Predictions of a model fitted to DFT for real and hypothetical materials (not simulated directly):

Ba2GaBiO (P-1)
functional: ML-r2SCAN + SOC
spin-splitting parameter α of the conduction band: 0.0000 eV Å

Li3IrH6 (Pnma)
functional: ML-r2SCAN + SOC
spin-splitting parameter α of the conduction band: 0.0000 eV Å

Mg3Si2O5F4 (I4/mmm)
functional: ML-r2SCAN + SOC
spin-splitting parameter α of the conduction band: 0.0000 eV Å

NaBrCl2 (P-1)
functional: ML-r2SCAN + SOC
spin-splitting parameter α of the conduction band: 0.0000 eV Å

Gd4AsP3N8 (P21/c)
functional: ML-r2SCAN + SOC
spin-splitting parameter α of the conduction band: 0.0000 eV Å

Ba3AlAs3 (Cmce)
functional: ML-r2SCAN + SOC
spin-splitting parameter α of the conduction band: 0.0000 eV Å

K3AgRb2Cl6 (C2/m)
functional: ML-r2SCAN + SOC
spin-splitting parameter α of the conduction band: 0.0000 eV Å

Ga2S3 (R-3c)
functional: ML-r2SCAN + SOC
spin-splitting parameter α of the conduction band: 0.0000 eV Å